## trigonal Pd4NiZn4Zr2Mg2 (P321, no. 150)
ML-r2SCAN results
E_f: -0.51 eV atom⁻¹

## trigonal Hf2ScRbSe6 (P-31m, no. 162)
ML-r²SCAN+rVV10 results
CBM effective mass: 0.92 m_0